Provenance: each value below was estimated by a machine-learned model emulating the named method, and none was calculated or measured. Some random noise has been added.

If ML-predicted HSE06 is used for the nickel-molybdenum pair (Ni(Si)–Mo(Si)) in zinc blende SiC, the resulting complex binding energy for neutral pair from neutral constituents (> 0 is attractive) is 0.8 eV.
ML-predicted r²SCAN dopant segregation energy (positive if the dopant prefers the semiconductor interior to every interface site) for antimony on the Si sublattice at the buried interface of NbSi<sub>2</sub> (CrSi2 type)-covered SiGe(110) (remark: an idealized interface): -1.1 eV.
Evaluating the E_bind for neutral defects (positive if bound) for C at the Te position next to Cl in an interstitial position in cadmium telluride (CdTe) with ML-predicted HSE06 gives 1.37 eV.
For interstitial scandium added to a vacancy with one In on neighbouring lattice sites in silicon (remark: all defects neutral), the interstitial trapping energy at the ML-predicted HSE06 level of theory is 2.6 eV.
We report the ML-predicted r²SCAN interface segregation energy (referenced to the dopant inside the semiconductor, negative if the best interface site attracts it) for an interface between ScNiSi and Si(111) containing one niobium atom in an interstitial position (remark: an idealized interface) as -0.5 eV.
For the interfacial work of separation for the interface between Al(001) and B-terminated aluminium diboride-structured AlB<sub>2</sub>(0001) containing 12.9 atoms of zirconium per square nanometre (remark: this method has passed no lab check, and failed one on pairs that react), the ML-predicted r²SCAN+rVV10 value is 3.5 J/m².
For the relaxed separation energy per unit area of an interface holding 11.5 carbon atoms per square nanometre between Cu(111) and N-terminated TaN(0001) (tungsten carbide type) (remark: this method has passed no lab check, and failed one on pairs that react), ML-predicted r²SCAN+rVV10 yields 2.51 J/m².
Q: What is the ML-predicted HSE06 interstitial trapping energy for an interstitial chromium atom bound to a vacancy decorated with one N on adjacent substitutional sites in diamond cubic silicon (remark: all defects neutral)? A: about 2.9 eV.
Modelling an interface holding 11.0 atoms of titanium per square nanometre between Al(111) and FeB-structured ZrSi(210) (remark: not checked against measurements) with ML-predicted r²SCAN, one finds that the relaxed work of adhesion is 3.2 J/m².
According to ML-predicted HSE06, the pair binding energy (positive means attraction) for neutral defects for the (Ta_i + La_Ge) complex in α-germanium equals 2.2 eV.
The binding energy of the complex (neutral defects, > 0 is attractive) that ML-predicted HSE06 assigns to Ba on Ge's site next to Te on Ge's site in diamond-cubic Ge (Fd-3m) is 2.31 eV.
When a H interstitial complexed with a substitutional vanadium impurity in diamond-cubic germanium is treated with ML-predicted HSE06, the binding energy (positive if they attract) (between neutral defects) is 1.7 eV.
Going by ML-predicted r²SCAN, the segregation energy (energy change on moving the dopant from inside the semiconductor to its most stable interface site) for one aluminum atom in place of a host Si atom located at the Si(110)/TiIr (relaxed from COD 1523519) boundary (remark: an idealized interface) should be -1.5 eV.
Entry for interstitial nitrogen at the junction of Pb and Si(001) (remark: an idealized interface): ML-predicted r²SCAN segregation energy per atom (most stable interface position minus a position inside the semiconductor) = about -1.9 eV.
The ML-predicted HSE06 data give the interstitial binding energy (relative to the existing neutral cluster and a distant neutral interstitial, positive if bound) for palladium at an interstitial site bound to the vacancy-centred Mg3V cluster in diamond-cubic Ge (Fd-3m) as 1.78 eV.
ML-predicted r²SCAN+rVV10 puts the work of separation (relaxed, with the impurity staying on whichever surface gives the lower energy) for the W(110)/rock salt-structured ZrC(001) junction incorporating a sheet density of 5.7e14 fluorine atoms per cm² (remark: this method has passed no lab check, and failed one on pairs that react) at 1.28 J/m².
